Estimated by a model fitted to DFT

ML-estimated r2SCAN+rVV10 gives YTaO$_{4}$(001) covered by tetragonal ZrO$_{2}$(100) a separation work of 1.67 J/m².

ML-estimated r2SCAN+rVV10 predicts that SrMg(111) covered by Nb$_{3}$B$_{2}$(100) has a separation work of 2.5 J/m².

ML-estimated r2SCAN+rVV10 gives BaTe$_{3}$(101) covered by HfSi$_{2}$(021) (remark: this method failed a lab check: work of separation) a separation work of 0.94 J/m².

ML-estimated r2SCAN+rVV10 gives Cmcm ZrGe2(010) on Pnma IrGe(001) a separation work of 2.93 J/m².